Sr2Ag3SnBi4 (P-4m2)
functional: ML-r2SCAN+rVV10
ħω of the lowest plasmon: 11.1 eV

CrFe5Li7O20W3 (P-1), 300 K
functional: ML-r2SCAN+U
median phonon scattering time for heat-carrying modes: 9.7 ps

Al2Co6O9 (P-31m)
functional: ML-HSE06 hybrid DFT
saturation magnetic polarisation Js: 0.003 T

F8K2Os (P4332)
functional: ML-HSE06 hybrid DFT
predicted Eg (direct): 2.99 eV

ZrCo3Ni4 (I4/mmm)
functional: ML-r2SCAN meta-GGA
formation energy with SOC: -0.13 eV per atom

As2NiZr6 (P-62m)
functional: ML-r2SCAN meta-GGA
average interband dielectric loss factor ε″ over the 800–2500 nm band: 34.8

F2La2OSe (R-3m), interstitial hydrogen atom, under the most favorable growth conditions for the defect
functional: ML-r2SCAN with HSE06 band edges
remark: further charges may be stable
formation energy at the VBM for charge state +1: -0.48 eV

Sr4SnAs4 (P42/nmc)
functional: ML-r2SCAN+rVV10
density-of-states mass of conduction electrons: 0.67 m_0